ML-r2SCAN meta-GGA predicts that a (001) slab of monoclinic HfWO5 in C2/c has an E_surf of 0.60 J/m².